ML-HSE06 gives Ce replacing La in La₂BaO₄ (Fd3̄m, cubic) (remark: further charges may be stable) an ε(+1/0) − E_v of 3.11 eV.
ML-HSE06 gives Dy replacing Sc in ScSbTe₃ (Pnma, orthorhombic) (remark: further charges may be stable; 4f levels left out) an ε(+1/0) − E_v of 0.01 eV.
ML-DD-RSH-CAM gives a missing O atom in Al₄Cd₃O₉ (P1̄, triclinic) (remark: further charges may be stable) an ε(+1/0) − E_v of 4.05 eV.
ML-DD-RSH-CAM predicts that a N interstitial in BaCN₂ (R3̄m, rhombohedral) (remark: further charges may be stable) has an ε(+1/0) − E_v of 1.96 eV.